Learned estimates of DFT results for possibly hypothetical materials (not first-principles results)

* monoclinic La6Mn8Pd4O21 (201) surface (C2/m): ML-r2SCAN+rVV10 ionization energy 4.08 eV
* monoclinic Hg2Cd2ZnTe5 (010) surface (Cm): ML-r2SCAN+rVV10 ionization energy 5.35 eV
* monoclinic Be3Mo2TeO12 (010) surface (P2/c): ML-r²SCAN ionization energy 8.17 eV
* sodalite-type Mg4P6N12S (100) surface: ML-r²SCAN ionization energy 5.05 eV
* tetragonal SnTi2O6 (101) surface (P42/mnm): ML-r2SCAN+rVV10 ionization energy 7.68 eV
* Ba2Bi2O2S3 (C2/m), (13-5) surface: ML-r2SCAN+rVV10 ionization energy 4.74 eV
* monoclinic K3(SeH)Se (011) surface (P21/c): ML-r2SCAN+rVV10 ionization energy 3.18 eV
* tetragonal ZnBe3Se4 (211) surface (I-42m): ML-r2SCAN+rVV10 ionization energy 6.17 eV
* LaSF (P63/mmc), (10-10) surface: ML-r2SCAN+rVV10 ionization energy 5.87 eV
* monoclinic Pr3Si6N11 (011) surface (P21/c): ML-r²SCAN (remark: 4f levels left out) ionization energy 4.34 eV
* ZnCdSe2 (R-3m), (20-25) surface: ML-r²SCAN ionization energy 5.53 eV
* monoclinic PdN7 (21-2) surface (P21/c): ML-r2SCAN+rVV10 ionization energy 6.26 eV
* Ge(PO4)F (Pnma), (111) surface: ML-r²SCAN ionization energy 8.73 eV
* monoclinic Hf2TiS6 (110) surface (C2/m): ML-r²SCAN ionization energy 6.36 eV
* Rb4CaBr6 (R-3c), (01-12) surface: ML-r2SCAN+rVV10 ionization energy 5.79 eV
* Be4SnSe2S3 (P4/nmm), (001) surface: ML-r²SCAN ionization energy 4.71 eV
* NpAsWO8 (Cc), (010) surface: ML-r²SCAN ionization energy 7.51 eV
* NaH (Fm-3m), (100) surface: ML-r²SCAN ionization energy 4.65 eV
* orthorhombic Ba3Y2O6 (010) surface (Cmce): ML-r²SCAN ionization energy 3.99 eV
* monoclinic Ho5V2O12 (100) surface (C2/m): ML-r²SCAN (remark: 4f levels left out) ionization energy 3.15 eV
* orthorhombic LiCuMoO6 (001) surface (Pbcn): ML-r²SCAN ionization energy 7.68 eV
* hexagonal K3Al2H9 (11-23) surface (P63/mmc): ML-r²SCAN ionization energy 4.45 eV
* orthorhombic In5GeSb3Te (101) surface (C2221): ML-r2SCAN+rVV10 ionization energy 4.83 eV
* orthorhombic Sr4Cu3O6(O2) (Cmcm), (010) facet: ML-r²SCAN ionization energy 3.85 eV